According to ML-r²SCAN, PtBe12 [I4/mmm] has an estimated energy band gap of 0.00 eV.

At the ML-r²SCAN+U level, CK2Mn3O11V2 [#176] shows an estimated energy band gap of 2.29 eV.